Machine-learning estimates, not calculations

{"formula": "monoclinic hafnium oxide", "case": "Te at the O position neighboring Zr at the Hf position", "xc": "ML-predicted HSE", "remark": "shallow levels aren't counted", "(+2/0) transition level below the conduction band [eV]": 3.68}